Machine-learning estimates, not calculations

## monoclinic HfO2, Li on Hf's site next to a vacancy of O
ML-HSE06 results
pair binding energy at total charge +2: 1.25 eV